Estimates for ideal, clean interfaces

Q: What does estimated r2SCAN+rVV10 give for vanadium pentoxide (001) deposited on cubic zirconia(111)?
A: The work of separation is 0.5 J/m².

Task: estimate the estimated r2SCAN+rVV10 result for antimony selenide (100) deposited on ThNiSn(110).
Answer: work of separation 1.7 J/m²

Q: What does estimated r2SCAN+rVV10 give for yttrium dodecaboride (110) deposited on gallium phosphide (110) (remark: this method failed a lab check: work of separation)?
A: The work of separation is 2.3 J/m².

Q: What does estimated r2SCAN+rVV10 give for chromium tetraboride (101) deposited on argon(100) (remark: this method failed a lab check: work of separation)?
A: The work of separation is 0.3 J/m².

Q: What does estimated r2SCAN+rVV10 give for gadolinium orthogallate (001) deposited on copper germanium selenide (010)?
A: The work of separation is 1.3 J/m².

Q: What does estimated r2SCAN+rVV10 give for Pm-3m FeNi3(100) on Pm-3m YPt3(110)?
A: The work of separation is 4.2 J/m².

Q: What does estimated r2SCAN+rVV10 give for molybdenum trioxide (100) deposited on sodium oxide (111)?
A: The work of separation is 0.7 J/m².

Task: estimate the estimated r2SCAN+rVV10 result for LaPt2(100) deposited on Ta3AlC2(0001).
Answer: work of separation 3.6 J/m²

Task: estimate the estimated r2SCAN+rVV10 result for Pm-3m YPt3(100) on P63/mmc WSe2(0001) (remark: this method failed a lab check: work of separation).
Answer: work of separation 1.2 J/m²

Q: What does estimated r2SCAN+rVV10 give for gallium antimonide (100) deposited on CdZnTe2(100) [zincblende (110)]?
A: The work of separation is 0.5 J/m².

Task: estimate the estimated r2SCAN+rVV10 result for Pt6Si5(001) deposited on indium monosulfide (101) (remark: this method failed a lab check: work of separation).
Answer: work of separation 1.5 J/m²

Q: What does estimated r2SCAN+rVV10 give for Pm-3n V3Sn(100) on Fm-3m TbTe(100)?
A: The work of separation is 1.6 J/m².

Task: estimate the estimated r2SCAN+rVV10 result for CaGeN2(110) deposited on titanium dioxide (100) (P42/mnm).
Answer: work of separation 1.2 J/m²

Task: estimate the estimated r2SCAN+rVV10 result for zinc aluminate (100) deposited on bismuth oxychloride (001).
Answer: work of separation 0.8 J/m²

Task: estimate the estimated r2SCAN+rVV10 result for AlInN2(010) [wurtzite (10-10)] deposited on Sr2ZnN2(110).
Answer: work of separation 1.3 J/m²

Task: estimate the estimated r2SCAN+rVV10 result for monoclinic molybdenum dioxide (100) deposited on barium nickelate (10-10) (remark: this method failed a lab check: work of separation).
Answer: work of separation 1.2 J/m²

Task: estimate the estimated r2SCAN+rVV10 result for Hf3Ge2(111) deposited on lanthanum tristannide (110).
Answer: work of separation 2.4 J/m²

Task: estimate the estimated r2SCAN+rVV10 result for YbPd(110) deposited on tantalum oxynitride (100) (remark: this method failed a lab check: work of separation).
Answer: work of separation 2 J/m²

Task: estimate the estimated r2SCAN+rVV10 result for F-43m CdSe(110) on Pm-3m CsBr(110).
Answer: work of separation 0.4 J/m²

Q: What does estimated r2SCAN+rVV10 give for niobium monoxide (100) deposited on SrMg(100)?
A: The work of separation is 2.5 J/m².

Task: estimate the estimated r2SCAN+rVV10 result for chromium aluminum carbide (10-10) deposited on BaPdS2(110) (remark: this method failed a lab check: work of separation).
Answer: work of separation 1 J/m²

Q: What does estimated r2SCAN+rVV10 give for HfMo2(110) deposited on TaIr3(110)?
A: The work of separation is 6.3 J/m².

Task: estimate the estimated r2SCAN+rVV10 result for aluminum(110) deposited on neodymium oxysulfide (0001) (remark: this method failed a lab check: work of separation).
Answer: work of separation 1.1 J/m²

Q: What does estimated r2SCAN+rVV10 give for lithium zinc nitride (110) deposited on indium arsenide (110)?
A: The work of separation is 0.9 J/m².